ML-r2SCAN gives La4Se3S3 (space group R-3m) a formation enthalpy of -2.38 eV/atom.
ML-HSE06 predicts that Cu$_{3}$In$_{3}$V$_{2}$Nb$_{3}$O$_{17}$ (space group P$\bar{1}$) has a formation enthalpy of -2.03 eV/atom.
ML-r2SCAN gives PtPo$_{7}$O$_{16}$ (space group C2/c) a formation enthalpy of -1.00 eV/atom.
ML-r2SCAN+rVV10 predicts that SnCu$_{4}$O$_{4}$ (space group P1) has a formation enthalpy of -0.89 eV/atom.
ML-r2SCAN gives K2MnCo2S6 (space group C2/m) a formation enthalpy of -0.87 eV/atom.
ML-r2SCAN gives Ru$_{4}$Mn$_{3}$Sb (space group R$\bar{3}$m) a formation enthalpy of -0.19 eV/atom.
ML-r2SCAN+rVV10 gives SrIBr (space group Pnma) a formation enthalpy of -2.20 eV/atom.
ML-r2SCAN gives CoK$_{3}$F$_{6}$ (space group Cmcm) a formation enthalpy of -2.75 eV/atom.
ML-r2SCANh predicts that Ra8Ir7HfSe8O48 (space group P312) has a formation enthalpy of -1.52 eV/atom.
ML-r2SCAN+rVV10 predicts that CuPuOSe$_{2}$ (space group P4/nmm) has a formation enthalpy of -1.62 eV/atom.
ML-r2SCAN gives Sc$_{5}$Ge$_{6}$Te$_{5}$Se$_{6}$ (space group I4/m) a formation enthalpy of -0.92 eV/atom.
ML-r2SCAN gives Pb$_{2}$Pd$_{2}$K (space group C2/m) a formation enthalpy of -0.30 eV/atom.
ML-optB86b-vdW predicts that Ni$_{13}$Co$_{16}$ (space group I$\bar{4}$3m) has a formation enthalpy of 0.03 eV/atom.
ML-r2SCAN gives Al$_{3}$Fe$_{2}$La$_{5}$ (space group Cmcm) a formation enthalpy of -0.15 eV/atom.
ML-r2SCAN gives Ni$_{3}$VZrSc (space group P1) a formation enthalpy of -0.32 eV/atom.
ML-r2SCAN predicts that In$_{4}$Ga$_{2}$Ca$_{3}$ (space group C2/m) has a formation enthalpy of -0.52 eV/atom.